Surrogate-model predictions

{"formula": "α-Al2O3", "sg": "R-3c", "case": "complex of substitutional Ca on the Al site and Fe occupying one Al site at nearest-neighbour separation", "xc": "estimated HSE06", "remark": "shallow levels aren't counted", "distance of the +1/0 level below the conduction band [eV]": 7.14}
{"formula": "4H-SiC", "sg": "P63mc", "case": "substitutional Li on the C site adjacent to B on the Si sublattice", "xc": "estimated HSE06", "binding energy with pair and constituents neutral [eV]": 2.99}
{"formula": "α-CaF2", "case": "Sn_Ca-Y_Ca complex", "xc": "surrogate HSE06", "association energy for Sn_Ca(0) + Y_Ca(+1) → Sn_Ca–Y_Ca(+1) [eV]": 0.14}
{"formula": "TiSi2", "case": "Au_Ti–V_Ti pair, C54", "xc": "ML-predicted r2SCAN", "energy barrier for diffusion (excluding formation) [eV]": 4.44}
{"formula": "o-HfO2", "sg": "Pca21", "case": "complex of a N_O substitution and a Te_O substitution", "xc": "estimated HSE06", "remark": "shallow levels aren't counted", "+5/+3 thermodynamic level (from VBM) [eV]": 1.23}
{"formula": "diamond cubic Si", "case": "C_Si-Co_i complex", "xc": "surrogate HSE06", "defect-pair binding energy for C_Si(0) + Co_i(0) → C_Si–Co_i(0) [eV]": 0.08}
{"formula": "cubic Y2O3", "case": "Y at an O site next to Zn substituting for Y", "xc": "ML-estimated HSE06", "binding energy of the complex formed via Y_O(0) + Zn_Y(-1) → Y_O–Zn_Y(-1) [eV]": 2.11}
{"formula": "cubic Sc2O3", "sg": "Ia-3", "case": "Ti on the Sc sublattice next to Al occupying one Sc site", "xc": "estimated HSE06", "remark": "shallow levels aren't counted", "transition level above valence band (+1/0) [eV]": 4.07}
{"formula": "anatase TiO2", "case": "C atom occupying a Ti site next to Sn replacing a Ti atom", "xc": "surrogate HSE06", "binding energy at E_F = mid-gap [eV]": 0.21}
{"formula": "A-La2O3", "case": "substitutional Y on the La site as a nearest neighbour of one F atom in an interstitial position", "xc": "estimated HSE06", "energy lowering upon pairing, Y_La(0) + F_i(-1) → Y_La–F_i(-1) [eV]": 0.23}
{"formula": "molybdenite (MoS2)", "sg": "P63/mmc", "case": "P_Mo substitution next to rhenium at a molybdenum site", "xc": "estimated HSE06", "pair binding energy for a Fermi level at the valence band's top [eV]": 0.1}
{"formula": "bixbyite In2O3", "case": "interstitial Cr and one H atom in an interstitial position side by side", "xc": "ML-predicted HSE06", "binding energy (positive if they attract) (between neutral defects) [eV]": 0.4}
{"formula": "rhombohedral LaAlO3", "sg": "R-3c", "case": "C at an interstitial site and one Y atom in place of a host La atom on neighbouring sites", "xc": "ML-predicted HSE06", "binding energy (positive if they attract) (Y_La(0) + C_i(0) → Y_La–C_i(0)) [eV]": 0.3}
{"formula": "HfSiO4", "sg": "I41/amd", "case": "interstitial W diffusion, zircon-type, charge 0", "xc": "ML-estimated r2SCAN", "migration energy [eV]": 1.25}
{"formula": "Hf0.5Zr0.5O2 in hafnia's polar orthorhombic form, with Hf and Zr in alternate (001) planes", "case": "Ca on Hf's site next to Y on Hf's site", "xc": "surrogate HSE06", "stabilization energy of the pair in Ca_Hf(-2) + Y_Hf(-1) → Ca_Hf–Y_Hf(-3) [eV]": -0.32}
{"formula": "β-Si3N4", "case": "first-neighbour pair formed by interstitial Mn and the Li_i defect", "xc": "estimated HSE06", "equilibrium binding energy at the conduction band's bottom [eV]": 0.45}